# A fitted model's guesses for known or invented materials (not simulated directly)

crystal	space group	functional	remark	result
single-layer PtSe2 in contact with NbSe2	-	ML-r2SCAN+rVV10	-	work of adhesion W_adh for rigid separation 0.31 J/m2
YP5O14	No. 15	ML-HSE06	-	estimated VBM–CBM gap 7.63 eV
junction between In0.375Al0.5625Ga0.0625N and GaN on a (10−10) Al0.25Ga0.75N substrate	-	ML-HSE06+SOC	this method failed a lab check	CBO (GaN − In0.375Al0.5625Ga0.0625N) 0.47 eV
ZnWO4(110)/NaHF2(11-20) heterointerface	-	ML-r2SCAN+rVV10 with HSE06 band edges	-	VBO (ZnWO4 − NaHF2) 2.15 eV